Similarly, the ML-estimated static dielectric constant of Fe3GdO10Sr4 is 18.9. Sn2H3CVO3Br2's ML-estimated static dielectric constant ε(0) is 10.0.